La₂NiGaSe₅ [Cmc2₁] / ML-r²SCAN / hole mass: 2.5 m_e